# Properties predicted by machine learning for known or invented materials (not simulated directly)

We ran ML-r2SCAN meta-GGA on the (001) surface of LiBi6As6 (C2/m) and found that its surface energy per unit area is 0.24 J m⁻².
When an In(101)/Ag2O(100) stack is calculated with ML-r2SCAN+rVV10 with HSE06 band edges (remark: this method failed a lab check), the φ_Bn is -0.04 eV.
We ran ML-HSE06 hybrid DFT on Sc2Hf5O13 (P-1) and found that its predicted bandgap is 5.77 eV.
We ran ML-r2SCAN meta-GGA on the Ca2Ru2Rh3B4 (112) surface (P-4m2, no. 115) and found that its F adsorption energy (r2SCAN) is -2.12 eV.
When As4H6F4O2 (P2_1/c, no. 14) is calculated with ML-r2SCAN+rVV10, the valence-band hole effective mass is 2.08 m_e.
When amorphous Si92Sb8 oxide is calculated with ML-r2SCAN+rVV10 (remark: a learned potential made the glass), the density (d) is 2.49 g/cc.
We ran ML-r2SCAN meta-GGA on the Nb3Co4Ge4 (110) surface (Immm, no. 71) and found that its work function is 4.27 eV.
When the (103) surface of Ag5SbS4 (Immm) is calculated with ML-r2SCAN+rVV10, the valence band maximum below the vacuum level is 4.96 eV.